## Fm-3m ZrC(100) on R-3m CuAlO2(01-12)
ML-r2SCAN+rVV10 with HSE06 band edges results
remark: this method failed a lab check
barrier height Φ_Bn: 1.72 eV

## Ga2O7Ti2 (space group P2_1/c), Ti/O site exchange, charge: 0
ML-r²SCAN results
formation energy of a pair of neighbouring anti-site defects: 8.75 eV

## Ac2SbScSeTe (space group P4/mmm)
ML-r2SCAN+rVV10, from the Fermi surface results
direction-averaged plasma frequency: 3.44 eV

## amorphous Y70Si16Sr14 oxide
ML-r2SCAN with HSE06's shift results
remark: a learned potential made the glass; this method failed a lab check
predicted Tauc bandgap E_g: 5.38 eV